At the ML-r2SCAN with HSE06's shift level, a-AlO$_{1.39}$N$_{0.073}$ (remark: a learned potential made the glass; this method failed a lab check) shows a predicted Tauc band gap of 5.27 eV.